A fitted model's guesses (not first-principles results)

formula & space group & method & high-frequency relative permittivity \\
\hline
MgZr$_{4}$O$_{9}$ & C2/m & ML-r2SCAN meta-GGA & 4.44 \\